Estimates, from a fitted model

For each compound: ML-estimated bandgap [eV]; ML-estimated Debye temperature [K]; ML-estimated static dielectric constant
LiCdAl0.01B0.99O3 | 4.18 412 10.5
Si0.5Fe0.5Cl3 | 3.62 205 4.72
P63/mmc W0.99Ta0.01S2 | 2.02 253 11.1
Cs0.85K0.15BaCO3F | 6.14 249 10.3
Nb2PdSe2S4 | 0.76 243 15.6
R3m SbP | 1.12 265 46.9
Sr4Ga6SO12 | 3.91 360 9.4
ZnN2O6 | 4.50 280 5.3
MgTiF6 | 6.00 481 5.8
MnBi1.99Sb0.01Te4 | 0.12 158 62
Sr0.94Ca0.06PO3F | 7.66 410 7.9
VI(SeI3)·H2I | 1.14 118 7.8
LiSr0.2Sn0.8P | 0.94 324 20.4
PbTe0.5Se0.35O0.012S0.138 | 0.33 167 299
CsLa6YSe5O12 | 2.78 290 15.1
ErCrCd2Te5 | 0.53 174 17.7
Al0.95In0.05Sb | 1.64 287 12.1
TiC3O8 | 3.73 338 10.8
Pbam In2Ba4Cl4O13 | 5.26 249 9.0
NdFe4Cd3O12 | 1.35 480 25.2
BaCoSeF | 1.32 248 13.1
Tl0.3In0.8Sn0.7Se2 | 1.18 178 53
CoInTeO6 | 2.25 472 11.4
CuIn0.8Al0.2Se2 | 1.22 228 11.2
Ag2Ge(AsS3)2 | 2.13 203 14.3
Lu0.96La0.24Sr2.7RuO7.31 | 1.52 413 20.8
Sn0.76Co0.24O2 | 2.65 528 13.5
Cd0.1In0.96Te0.04As0.9 | 0.50 230 15.5
Rb1.6Cs6.4Ce2I18O53 | 2.67 190 10.4
LaNb3O9 | 3.39 494 68
R-3m Sn2Se3 | 0.65 167 27.4
Fe0.83Mn0.17Al2O4 | 3.33 699 10.0